Estimated by a model fitted to DFT

Task: estimate the ML-estimated r2SCAN+rVV10 result for the C2/m CuAl(001)/P-43m Cu3TaTe4(110) interface (remark: this method failed a lab check: work of separation).
Answer: W_sep 1.18 J m⁻²

Task: estimate the ML-estimated r2SCAN+rVV10 result for the P6_322 Ni3N(0001)/P6_3/m Sr3GaN3(0001) interface (remark: this method failed a lab check: work of separation).
Answer: W_sep 2.14 J m⁻²

Task: estimate the ML-estimated r2SCAN+rVV10 result for the Im-3m Li(110)/P3_221 SiO2(10-11) interface (remark: this method failed a lab check: work of separation).
Answer: W_sep 3.17 J m⁻²

Q: What does ML-estimated r2SCAN+rVV10 give for the Cmcm ScSi(010)/Cmcm VB(010) interface?
A: The W_sep is 3.16 J m⁻².

Task: estimate the ML-estimated r2SCAN+rVV10 result for the P6/mmm YSi2(10-11)/Pnma Bi2S3(100) interface (remark: this method failed a lab check: work of separation).
Answer: W_sep 0.62 J m⁻²

Q: What does ML-estimated r2SCAN+rVV10 give for the Fm-3m GeTe(100)/I-42m Cu2CdGeSe4(001) interface?
A: The W_sep is 0.53 J m⁻².

Task: estimate the ML-estimated r2SCAN+rVV10 result for the C2/m Ni3Sn4(100)/Pnma PtGe(001) interface.
Answer: W_sep 2.5 J m⁻²

Q: What does ML-estimated r2SCAN+rVV10 give for Pm-3m SrHg(111) on Fd-3m Ge(110) (remark: this method failed a lab check: work of separation)?
A: The W_sep is 1.67 J m⁻².